the AcTe$_3$ (21$\bar{3}$0) surface (P$\bar{3}$, no. 147) was studied in ML-r2SCAN meta-GGA, where its adsorption energy of S by r2SCAN equals -0.21 eV. the Li$_3$LaEr$_3$AgTe$_8$ (100) surface (P$\bar{1}$, no. 2) was studied in an ML model of the study of adsorption in HSE06 (starting from r2SCAN's structures), where its adsorption energy of NH3 by HSE06 equals -1.01 eV. Within ML-RPBE, the GdSn$_3$B$_2$ (10$\bar{1}$1) surface (P6/mmm, no. 191) is found to have an adsorption energy of O by RPBE of -0.90 eV. the Sc$_3$Ni$_8$Ga (11$\bar{2}$0) surface (R3m, no. 160) was studied in an ML model of the study of adsorption in HSE06 (starting from r2SCAN+rVV10's structures), where its adsorption energy of O by HSE06 equals -1.82 eV. Within ML-RPBE, the (001) surface of GeTa3S4 (Pm) is found to have an adsorption energy of O by RPBE of -0.19 eV. Within an ML model of the study of adsorption in HSE06 (starting from r2SCAN's structures), the ScHf$_2$Ni$_9$ (0001) surface (R$\bar{3}$m, no. 166) is found to have an adsorption energy of HCOO by HSE06 of -2.72 eV. the AcTh$_3$BN$_3$ (100) surface (Pm$\bar{3}$m, no. 221) was studied in ML-RPBE, where its adsorption energy of H by RPBE equals -0.47 eV. Within ML-RPBE, the Ca$_5$Sn$_2$ (010) surface (Cccm, no. 66) is found to have an adsorption energy of N by RPBE of -0.60 eV. the CaCuSn (100) surface (Pnma, no. 62) was studied in an ML model of the study of adsorption in HSE06 (starting from r2SCAN's structures), where its adsorption energy of OH by HSE06 equals -1.51 eV. Within an ML model of the study of adsorption in HSE06 (starting from r2SCAN's structures), the (112) surface of YbTa2Ga4 (I4/mmm) is found to have an adsorption energy of CO by HSE06 of -2.23 eV. Within an ML model of the study of adsorption in HSE06+D4 (starting from r2SCAN's structures), the (131) surface of Co4ZnNi4 (Cmmm) is found to have an adsorption energy of CO by HSE06+D4 of -1.95 eV. The (121) surface of Y4ZrN5 (I4/m) was studied in ML-RPBE, where its adsorption energy of H by RPBE equals -0.01 eV. the Ba$_4$MgSi$_2$Sn$_2$O$_{12}$ (110) surface (Imma, no. 74) was studied in an ML model of the study of adsorption in HSE06+D4 (starting from r2SCAN+rVV10's structures), where its adsorption energy of H by HSE06+D4 equals -0.75 eV. Within ML-r2SCAN meta-GGA, the LaFeN$_3$ (132) surface (P$\bar{1}$, no. 2) is found to have an adsorption energy of H2O by r2SCAN of -0.74 eV. The (01-15) surface of SrCu5P2 (R-3m) was studied in ML-r2SCAN meta-GGA, where its adsorption energy of H by r2SCAN equals -0.48 eV. The (111) surface of LaMo3 (Pm-3m) was studied in ML-r2SCAN meta-GGA, where its adsorption energy of C by r2SCAN equals 1.28 eV. the BaPtBi$_2$ (010) surface (Cmcm, no. 63) was studied in ML-RPBE, where its adsorption energy of OH by RPBE equals -0.41 eV. the indium sulphide (10$\bar{1}$2) surface (P$\bar{3}$m1, no. 164) was studied in ML-RPBE, where its adsorption energy of C by RPBE equals 4.23 eV. Within ML-r2SCAN meta-GGA, the (01-18) surface of Ba2ZnAl (R3m) is found to have an adsorption energy of CO by r2SCAN of -1.43 eV. The (221) surface of Rb2BaGeTe4 (P213) was studied in ML-RPBE, where its adsorption energy of OH by RPBE equals 0.15 eV. The (001) surface of La6ZnGa (I4/mmm) was studied in an ML model of the study of adsorption in HSE06 (starting from r2SCAN's structures), where its adsorption energy of H by HSE06 equals -0.80 eV. Within an ML model of the study of adsorption in HSE06+D4 (starting from r2SCAN's structures), the Ti$_2$Ni$_2$Si$_3$ (010) surface (Cmcm, no. 63) is found to have an adsorption energy of N by HSE06+D4 of -0.88 eV. the Sr$_2$BeSb$_2$ (101) surface (Cmcm, no. 63) was studied in ML-r2SCAN meta-GGA, where its adsorption energy of H by r2SCAN equals 0.09 eV. Within ML-RPBE, a (001) slab of La8Ir9Rh3AuN3 (P1) is found to have an adsorption energy of O by RPBE of -0.63 eV.